Machine-learning estimates, not calculations

In on Ge's site next to interstitial Ge in alpha-quartz GeO2 (space group P3121) was studied in surrogate DFT-HSE06, where its binding energy of the complex (> 0 is attractive) for In_{Ge}⁻ + Geᵢ⁰ ⇌ (In_{Ge}-Geᵢ)⁻ equals 0.58 eV.

Within ML-DFT-HSE06, Hᵢ-Sn_{Sc} in cubic Sc₂O₃ is found to have a binding energy of the complex (> 0 is attractive) for Sn_{Sc}⁻ + Hᵢ⁻ ⇌ (Sn_{Sc}-Hᵢ)²⁻ of -0.09 eV.

Au on Si's site next to interstitial O in zinc-blende SiGe (space group F-43m) (an ordered alloy) was studied in ML-predicted DFT-HSE06, where its binding energy of the complex (> 0 is attractive) for Au_{Si}²⁻ + Oᵢ⁰ ⇌ (Au_{Si}-Oᵢ)²⁻ equals 0.22 eV.

N_{O}-C_{Hf} in HfZrO₄ (hafnium zirconium oxide) (space group #7) (chemically ordered alloy) was studied in ML-predicted DFT-HSE06, where its binding energy of the complex (> 0 is attractive) for Fermi level at the conduction band minimum equals -0.17 eV.

Within estimated DFT-HSE06, Nb_{Hf}-As_{Hf} in monoclinic HfO₂ (remark: shallow levels aren't counted) is found to have a trap level Et − Ev (3-/4-) of 5.09 eV.

Hᵢ-Ba_{Al} in sapphire (Al₂O₃) was studied in ML-estimated DFT-HSE06, where its binding energy of the complex (> 0 is attractive) for Fermi level at the valence band maximum equals 0.18 eV.

Clᵢ-Mg_{Al} in rhombohedral AlLaO₃ (space group #167) was studied in ML-DFT-HSE06 (remark: shallow levels aren't counted), where its trap level Et − Ev (0/-) equals 2.28 eV.

Within ML-DFT-HSE06, Coᵢ-P_{Al} in AlN (aluminum nitride) is found to have a binding energy of the complex (> 0 is attractive) for P_{Al}²⁻ + Coᵢ⁰ ⇌ (P_{Al}-Coᵢ)²⁻ of 2.11 eV.

Ca on Sn's site next to Si on Sn's site in rutile SnO2 (space group P42/mnm) was studied in ML-DFT-HSE06 (remark: shallow levels aren't counted), where its trap level Et − Ev (2+/+) equals 0.03 eV.

Zn_{Ga}-Cl_{As} in CuAu-I ordered GaInAs₂ (chemically ordered alloy) was studied in ML-DFT-HSE06, where its binding energy of the complex (> 0 is attractive) for neutral pair from neutral constituents equals 1.52 eV.

Within surrogate DFT-HSE06, Naᵢ-Fᵢ in quartz (SiO₂) (space group #154) (remark: shallow levels aren't counted) is found to have a trap depth Ec − Et (+/0) of 6.89 eV.

Zrᵢ migration in fluorite-type CaF₂ (4+ charge state) was studied in ML-estimated DFT-HSE06, where its migration barrier equals 3.03 eV.

Clᵢ migration in Si (1- charge state) was studied in surrogate DFT-r2SCAN, where its migration barrier equals 1.15 eV.

Within estimated DFT-r2SCAN, Crᵢ migration in anatase TiO₂ (2+ charge state) is found to have a migration barrier of 0.91 eV.

Y_{Ga}-Cu_{Ga} in GaAs (gallium arsenide) was studied in estimated DFT-HSE06 (remark: shallow levels aren't counted), where its trap depth Ec − Et (0/-) equals 1.13 eV.

Ti migration by the interstitial mechanism in ZnO (space group P63mc) (wurtzite, charge +3) was studied in surrogate DFT-r2SCAN, where its migration barrier equals 1.18 eV.

Bᵢ migration in diamond-cubic C (3+ charge state) was studied in estimated DFT-HSE06, where its migration barrier equals 1.25 eV.

Within estimated DFT-HSE06, V_{In}-B_{In} in InP (indium phosphide) (remark: shallow levels aren't counted) is found to have a trap level Et − Ev (+/0) of 0.22 eV.

Lu on Ga's site next to interstitial Cl in wurtzite GaN (space group P63mc) was studied in surrogate DFT-HSE06 (remark: shallow levels aren't counted), where its trap level Et − Ev (+/0) equals 2.29 eV.

P on Se's site next to interstitial Na in zinc-blende ZnSe (space group F-43m) was studied in ML-DFT-HSE06, where its binding energy of the complex (> 0 is attractive) for neutral pair from neutral constituents equals 2.81 eV.

Within estimated DFT-HSE06, Ba on Zr's site next to C on Si's site in ZrSiO4 (space group I41/amd) (remark: shallow levels aren't counted) is found to have a trap level Et − Ev (2+/+) of 0.14 eV.

Pdᵢ migration in tetragonal ZrO₂ (neutral charge state) was studied in estimated DFT-r2SCAN, where its migration barrier equals 1.22 eV.

Crᵢ-In_{Cu} in cuprite (Cu₂O) was studied in estimated DFT-HSE06 (remark: shallow levels aren't counted), where its trap depth Ec − Et (2+/+) equals 1.26 eV.

V_{O}-Sb_{In} in cubic In₂O₃ was studied in ML-predicted DFT-HSE06 (remark: shallow levels aren't counted), where its trap level Et − Ev (3+/2+) equals 1.77 eV.